Q: What does ML-r²SCAN give for tetragonal HfMo₈ [#139]?
A: The single-crystal elastic constant C44 is 97.6 GPa.

Q: What does ML-r²SCAN give for tetragonal Sc₄IrAl₃ [#123]?
A: The single-crystal elastic constant C44 is 87.1 GPa.

Task: estimate the ML-r²SCAN result for trigonal V₈GaC₄ [#164].
Answer: single-crystal elastic constant C44 86.3 GPa

Q: What does ML-r²SCAN give for K8Te7S [P63/mcm]?
A: The single-crystal elastic constant C44 is 9.1 GPa.

Task: estimate the ML-r2SCAN+U result for tetragonal BaSrNiWO₆ [#129].
Answer: single-crystal elastic constant C44 84.0 GPa

Q: What does ML-r²SCAN give for monoclinic CaSc₃Zr₂N₆ [#12]?
A: The single-crystal elastic constant C44 is 160.6 GPa.

Task: estimate the ML-r²SCAN result for tetragonal TiTaOsAu [#99].
Answer: single-crystal elastic constant C44 90.6 GPa

Q: What does ML-r²SCAN give for orthorhombic LaAu₃Zn₂ [#63]?
A: The single-crystal elastic constant C44 is 20.1 GPa.